Estimates for ideal, clean interfaces

According to ML-r2SCAN+rVV10, ScPtSb(110) [F$\bar{4}$3m] on a SnS(100) [Pnma] substrate has a W$_{sep}$ of 0.99 J/m2.
According to ML-r2SCAN+rVV10, Sr(001)/Nb$_2$C(01$\bar{1}$2) (remark: this method has passed no lab check, and failed one on pairs that react) has a W$_{sep}$ of 1.48 J/m2.